{"formula": "a-Si0.39Y0.37Al0.24O0.956N0.493", "xc": "ML-hybrid DFT (HSE06)", "remark": "a learned potential made the glass", "estimated energy gap including band tails [eV]": 4.28}
{"formula": "a-(SiO2)0.658(La2O3)0.248(Al2O3)0.094", "xc": "ML-hybrid DFT (HSE06)", "remark": "a learned potential made the glass", "estimated energy gap including band tails [eV]": 5.74}
{"formula": "a-(La2O3)0.575(SiO2)0.425", "xc": "ML-hybrid DFT (HSE06)", "remark": "a learned potential made the glass", "estimated energy gap including band tails [eV]": 5.25}
{"formula": "amorphous Si70Sc14Y11Al5 oxide", "xc": "ML-hybrid DFT (HSE06)", "remark": "a learned potential made the glass", "estimated energy gap including band tails [eV]": 5.82}
{"formula": "a-Ga2Ge20Te78 (at.%)", "xc": "ML-hybrid DFT (HSE06)", "remark": "a learned potential made the glass", "estimated Eg (without band tails) [eV]": 1.24}
{"formula": "amorphous As32Ge14Si10Te38Se6", "xc": "ML-hybrid DFT (HSE06)", "remark": "a learned potential made the glass", "estimated Eg (without band tails) [eV]": 1.53}
{"formula": "amorphous Ge13Se63Te24", "xc": "ML-r2SCAN+D3", "remark": "a learned potential made the glass", "estimated Eg (without band tails) [eV]": 1.35}
{"formula": "a-Ge20Sb20S60 (at.%)", "xc": "ML-hybrid DFT (HSE06)", "remark": "a learned potential made the glass", "estimated Eg (without band tails) [eV]": 2.56}
{"formula": "a-Ga41Si7As16Se36 (at.%)", "xc": "ML-r2SCAN+D3", "remark": "a learned potential made the glass", "estimated Eg (without band tails) [eV]": 1.85}
{"formula": "a-(SiO2)0.71(TiO2)0.29", "xc": "ML-DFT (r2SCAN)", "remark": "a learned potential made the glass", "estimated energy gap including band tails [eV]": 3.55}
{"formula": "a-Ge22Si2Sb5Se12S59 (at.%)", "xc": "ML-r2SCAN+D3", "remark": "a learned potential made the glass", "estimated Eg (without band tails) [eV]": 2.25}
{"formula": "a-(SiO2)0.687(MgO)0.287(Y2O3)0.026", "xc": "ML-DFT (r2SCAN)", "remark": "a learned potential made the glass", "estimated energy gap including band tails [eV]": 4.48}